These calculated values have been blurred a little, so none is exact

We ran approximate HSE06 on Al-site Mg next to the Al vacancy (Mg$_{\mathrm{Al}}$–V$_{\mathrm{Al}}$) in α-aluminum oxide [R$\bar{3}$c, #167] (remark: Mg_Al–v_Al(+2) can rearrange into a lower defect; the host may rearrange around Mg_Al–v_Al(+2); Mg_Al–v_Al can rearrange into a lower defect; v_Al(+3) can rearrange into a lower defect; the host may rearrange around v_Al(+3); v_Al can rearrange into a lower defect) and found that its association energy for E$_{F}$ at the VBM (positive if bound) is 0.56 eV. We ran approximate HSE06 on Ga-site Ca next to Ga-site Li (Ca$_{\mathrm{Ga}}$–Li$_{\mathrm{Ga}}$) in gallium(III) nitride (remark: the host may rearrange around Ca_Ga–Li_Ga(0)) and found that its association energy for Ca$_{\mathrm{Ga}}^{×}$ + Li$_{\mathrm{Ga}}^{×}$ -> (Ca$_{\mathrm{Ga}}$-Li$_{\mathrm{Ga}}$)$^{×}$ (positive if bound) is 1.31 eV. When Hf-site Sc next to Hf-site Sc (Sc$_{\mathrm{Hf}}$–Sc$_{\mathrm{Hf}}$) in ordered Hf$_{0.5}$Zr$_{0.5}$O$_{2}$ [Pc, #7] (atomically ordered alloy) is calculated with approximate HSE06, the association energy for E$_{F}$ at midgap (positive if bound) is -0.27 eV. We ran approximate HSE06 on Cu on Ga's site next to Te on As's site in zinc-blende GaAs [F-43m] and found that its association energy for Cu$_{\mathrm{Ga}}$′′ + Te$_{\mathrm{As}}^{•}$ -> (Cu$_{\mathrm{Ga}}$-Te$_{\mathrm{As}}$)′ (positive if bound) is 0.79 eV. When O-site N next to a Li interstitial (N$_{\mathrm{O}}$–Li$_{\mathrm{i}}$) in monoclinic gallium(III) oxide is calculated with approximate HSE06, the association energy for neutral pair from neutral constituents (positive if bound) is 2.61 eV. We ran approximate HSE06 on As-site S next to In-site Si (S$_{\mathrm{As}}$–Si$_{\mathrm{In}}$) in CuAu-type In$_{0.5}$Ga$_{0.5}$As (atomically ordered alloy) and found that its association energy for neutral pair from neutral constituents (positive if bound) is -1.3 eV. We ran approximate HSE06 on Si-site Mg next to a F interstitial (Mg$_{\mathrm{Si}}$–F$_{\mathrm{i}}$) in 4H-silicon carbide and found that its association energy for Mg$_{\mathrm{Si}}$′′ + F$_{\mathrm{i}}^{•}$ -> (Mg$_{\mathrm{Si}}$-F$_{\mathrm{i}}$)′ (positive if bound) is 2.29 eV. We ran approximate HSE06 on Y on Hf's site next to a vacancy of O in monoclinic HfO2 [P21/c] and found that its association energy for Y$_{\mathrm{Hf}}$′ + V$_{\mathrm{O}}^{•}$ -> (Y$_{\mathrm{Hf}}$-V$_{\mathrm{O}}$)$^{×}$ (positive if bound) is 0.82 eV.